ML estimates for known or invented materials (not first-principles results).

When non-crystalline 57.5Ta₂O₅·19.5Y₂O₃·23ZrO₂ is calculated with ML-r2SCAN with HSE06's shift (remark: a learned potential made the glass; this method failed a lab check), the estimated Tauc gap is 4.80 eV. When non-crystalline 70.1TiO₂·15.6Al₂O₃·14.3La₂O₃ is calculated with ML-r2SCAN with HSE06's shift (remark: a learned potential made the glass; this method failed a lab check), the estimated Tauc gap is 4.34 eV. When amorphous Si74Al22P4 oxide is calculated with ML-r2SCAN with HSE06's shift (remark: a learned potential made the glass; this method failed a lab check), the estimated Tauc gap is 6.98 eV. We ran ML-r2SCAN with HSE06's shift on amorphous Hf61Al29Si10 oxide (remark: a learned potential made the glass; this method failed a lab check) and found that its estimated Tauc gap is 5.71 eV. When amorphous Si65Ta24La11 oxynitride with 13% N is calculated with ML-r2SCAN with HSE06's shift (remark: a learned potential made the glass; this method failed a lab check), the estimated Tauc gap is 4.52 eV. When non-crystalline 40.8La₂O₃·31TiO₂·28.2ZrO₂ is calculated with ML-r2SCAN with HSE06's shift (remark: a learned potential made the glass; this method failed a lab check), the estimated Tauc gap is 4.71 eV. We ran ML-r2SCAN with HSE06's shift on amorphous Ti72Nb20Sn8 oxide (remark: a learned potential made the glass; this method failed a lab check) and found that its estimated Tauc gap is 4.00 eV. We ran ML-r2SCAN with HSE06's shift on non-crystalline 38.8Al₂O₃·18.2Y₂O₃·34.7HfO₂·8.3Ta₂O₅ (remark: a learned potential made the glass; this method failed a lab check) and found that its estimated Tauc gap is 5.30 eV. When non-crystalline 57TiO₂·43SiO₂ is calculated with ML-r2SCAN with HSE06's shift (remark: a learned potential made the glass; this method failed a lab check), the estimated Tauc gap is 4.41 eV. When non-crystalline 72SiO₂·14.3B₂O₃·13.7ZrO₂ is calculated with ML-r2SCAN with HSE06's shift (remark: a learned potential made the glass; this method failed a lab check), the estimated Tauc gap is 6.20 eV. When non-crystalline 28.7Y₂O₃·52.9SiO₂·18.4Nb₂O₅ is calculated with ML-r2SCAN with HSE06's shift (remark: a learned potential made the glass; this method failed a lab check), the estimated Tauc gap is 4.67 eV. We ran ML-r2SCAN with HSE06's shift on non-crystalline As₃₃Sb₂₉Te₈Se₃₀ (remark: a learned potential made the glass; this method failed a lab check) and found that its estimated Tauc gap is 0.84 eV. We ran ML-r2SCAN with HSE06's shift on amorphous Si82Zn18 oxynitride with 77% N (remark: a learned potential made the glass; this method failed a lab check) and found that its estimated Tauc gap is 4.22 eV. When non-crystalline B₀.₅₄Si₀.₄₆O₀.₆₉₂N₀.₆₉₂ is calculated with ML-r2SCAN with HSE06's shift (remark: a learned potential made the glass; this method failed a lab check), the estimated Tauc gap is 4.91 eV. We ran ML-r2SCAN with HSE06's shift on non-crystalline 25Ta₂O₅·47.5SiO₂·27.5MgO (remark: a learned potential made the glass; this method failed a lab check) and found that its estimated Tauc gap is 5.10 eV. When amorphous Mo55Mg36Y9 oxide is calculated with ML-r2SCAN with HSE06's shift (remark: a learned potential made the glass; this method failed a lab check), the estimated Tauc gap is 4.17 eV. We ran ML-r2SCAN with HSE06's shift on amorphous zirconium yttrium oxynitride (Y/(Zr+Y) = 0.16, N/(N+O) = 0.2) (remark: a learned potential made the glass; this method failed a lab check) and found that its estimated Tauc gap is 3.63 eV. We ran ML-r2SCAN with HSE06's shift on non-crystalline Hf₀.₆₈Sr₀.₃₂O₀.₆₇₂N₀.₆₇₂ (remark: a learned potential made the glass; this method failed a lab check) and found that its estimated Tauc gap is 3.21 eV. When non-crystalline 72.4Y₂O₃·27.6WO₃ is calculated with ML-r2SCAN with HSE06's shift (remark: a learned potential made the glass; this method failed a lab check), the estimated Tauc gap is 4.35 eV. We ran ML-r2SCAN with HSE06's shift on non-crystalline Si₂₉Te₁₆S₅₅ (remark: a learned potential made the glass; this method failed a lab check) and found that its estimated Tauc gap is 1.88 eV. When non-crystalline 56TiO₂·44PbO is calculated with ML-r2SCAN with HSE06's shift (remark: a learned potential made the glass; this method failed a lab check), the estimated Tauc gap is 3.54 eV. When non-crystalline 49.1La₂O₃·36.1Ta₂O₅·14.8HfO₂ is calculated with ML-r2SCAN with HSE06's shift (remark: a learned potential made the glass; this method failed a lab check), the estimated Tauc gap is 5.13 eV. When amorphous As27Pb12Te49Se12 is calculated with ML-r2SCAN with HSE06's shift (remark: a learned potential made the glass; this method failed a lab check), the estimated Tauc gap is 0.71 eV. When non-crystalline 48Al₂O₃·44Nb₂O₅·8Ta₂O₅ is calculated with ML-r2SCAN with HSE06's shift (remark: a learned potential made the glass; this method failed a lab check), the estimated Tauc gap is 4.37 eV.